Task: estimate the ML-r²SCAN+rVV10 result for ZnSnSbP [I2_12_12_1] (temperature: 300).
Answer: r2SCAN-BTE orientationally averaged lattice thermal conductivity at 300 K in the isotopically pure limit 14.1 W/(m K)

Q: What does ML-r²SCAN give for Sr2CaPaF11 [P-3m1] (at 300 K)?
A: The isotopically pure lattice thermal conductivity is 1.88 W/(m K).

Task: estimate the ML-r²SCAN result for BaTaGa2Se2S4 [Pc].
Answer: r2SCAN-BTE orientationally averaged lattice thermal conductivity at 300 K in the isotopically pure limit 0.81 W/(m K)

Q: What does ML-r²SCAN+rVV10 give for Sr3ZrSe5 [Ima2] (T = 300 K)?
A: The isotopically pure lattice thermal conductivity is 0.96 W/(m K).